Machine-learning estimates for possibly hypothetical materials (not first-principles results)

Task: estimate the ML-r2SCAN shifted to the HSE06 gap result for Tb<sub>2</sub>CoPb<sub>2</sub>O<sub>14</sub>Te<sub>2</sub> in P-1, triclinic.
Answer: energy at which direct absorption first reaches 1 per micrometre 3.49 eV

Task: estimate the ML-r2SCAN shifted to the HSE06 gap result for W<sub>2</sub>Eu<sub>2</sub>O<sub>9</sub> in P2<sub>1</sub>/c, monoclinic.
Answer: energy at which direct absorption first reaches 1 per micrometre 3.29 eV

Task: estimate the ML-r2SCAN shifted to the HSE06 gap result for ZnAlYCaO<sub>5</sub> in C222<sub>1</sub>, orthorhombic.
Answer: energy at which direct absorption first reaches 1 per micrometre 5.32 eV

Q: What does ML-r2SCAN+rVV10 shifted to the HSE06 gap give for C<sub>16</sub>H<sub>24</sub>N<sub>6</sub>O<sub>10</sub> in P-1, triclinic?
A: The energy at which direct absorption first reaches 1 per micrometre is 3.78 eV.

Q: What does ML-r2SCAN shifted to the HSE06 gap + SOC give for YAuF6 in C2/c, no. 15?
A: The energy at which direct absorption first reaches 1 per micrometre is 4.15 eV.

Task: estimate the ML-r2SCAN+U shifted to the HSE06 gap result for NbMg<sub>2</sub>TlF<sub>8</sub> in P6<sub>3</sub>/m, hexagonal.
Answer: energy at which direct absorption first reaches 1 per micrometre 3.33 eV

Q: What does ML-r2SCAN shifted to the HSE06 gap give for ScCd<sub>2</sub>SbO<sub>6</sub> in R3, rhombohedral?
A: The energy at which direct absorption first reaches 1 per micrometre is 4.22 eV.

Q: What does ML-r2SCAN shifted to the HSE06 gap + SOC give for IrNa<sub>3</sub>F<sub>6</sub> in Pm, monoclinic?
A: The energy at which direct absorption first reaches 1 per micrometre is 5.00 eV.

Q: What does ML-r2SCAN+U shifted to the HSE06 gap give for Rb<sub>3</sub>CrO<sub>6</sub>H<sub>6</sub> in R-3c, rhombohedral?
A: The energy at which direct absorption first reaches 1 per micrometre is 5.22 eV.

Task: estimate the ML-r2SCAN+rVV10 shifted to the HSE06 gap result for HfLu<sub>2</sub>F<sub>6</sub> in P1, triclinic.
Answer: energy at which direct absorption first reaches 1 per micrometre 2.06 eV

Q: What does ML-r2SCAN+U shifted to the HSE06 gap give for InCe<sub>6</sub>B<sub>3</sub>I<sub>6</sub>O<sub>12</sub> in Aem2, orthorhombic?
A: The energy at which direct absorption first reaches 1 per micrometre is 3.48 eV.

Task: estimate the ML-r2SCAN+U shifted to the HSE06 gap result for Y2AlMoO6 in P21/c.
Answer: energy at which direct absorption first reaches 1 per micrometre 3.77 eV

Q: What does ML-r2SCAN shifted to the HSE06 gap give for Na17Nd11Bi8O36 in Cm?
A: The energy at which direct absorption first reaches 1 per micrometre is 2.81 eV.

Task: estimate the ML-r2SCAN+rVV10 shifted to the HSE06 gap result for RuS<sub>2</sub> in C2/m, monoclinic.
Answer: energy at which direct absorption first reaches 1 per micrometre 1.64 eV

Q: What does ML-r2SCAN+rVV10 shifted to the HSE06 gap give for PbHoAc<sub>3</sub>Sr<sub>3</sub>K<sub>4</sub>Se<sub>12</sub> in P-1, triclinic?
A: The energy at which direct absorption first reaches 1 per micrometre is 3.50 eV.

Q: What does ML-r2SCAN+rVV10 shifted to the HSE06 gap give for elpasolite GdKCs<sub>2</sub>Cl<sub>6</sub>?
A: The energy at which direct absorption first reaches 1 per micrometre is 6.56 eV.